Machine-learning estimates, not calculations

[estimated HSE06] monoclinic HfO2 (P21/c), single Si atom replacing Hf directly beside one C atom in place of a host Hf atom: binding energy (Fermi level at mid-gap) = 1.17 eV
[estimated HSE06] alpha-quartz SiO2 (P3221), interstitial K atom and the V_Si defect side by side: binding energy (positive if they attract) (v_Si(-4) + K_i(+1) → v_Si–K_i(-3)) = 5.21 eV
[surrogate HSE06] wurtzite AlN, Fe_Al substitutional defect as a nearest neighbour of one Lu atom in place of a host Al atom: stabilization energy of the pair in Fe_Al(+1) + Lu_Al(0) → Fe_Al–Lu_Al(+1) = 0.19 eV
[ML-predicted HSE06] Hf0.5Zr0.5O2 in hafnia's polar orthorhombic form, with Hf and Zr in alternate (001) planes, P on O's site next to interstitial H: energy lowering upon pairing, P_O(-1) + H_i(-1) → P_O–H_i(-2) = 0.32 eV
[ML-predicted HSE06] silicon, Ni at an interstitial site adjacent to a single Pt atom replacing Si: fixed-charge binding energy for Pt_Si(0) + Ni_i(0) → Pt_Si–Ni_i(0) = 0.53 eV
[estimated HSE06] alpha-Al2O3, Mo replacing an Al atom paired with a Na atom occupying an Al site: energy released by the reaction Mo_Al(+3) + Na_Al(-1) → Mo_Al–Na_Al(+2) = 1.76 eV
[ML-HSE06] 4H-SiC (P63mc), O on C's site next to Sn on Si's site: energy lowering upon pairing, O_C(0) + Sn_Si(0) → O_C–Sn_Si(0) = 1.14 eV
[ML-estimated HSE06] monoclinic ZrO2, extra, interstitial Co atom beside La substituting for Zr: binding energy (positive if they attract) (La_Zr(-1) + Co_i(+3) → La_Zr–Co_i(+2)) = 0.93 eV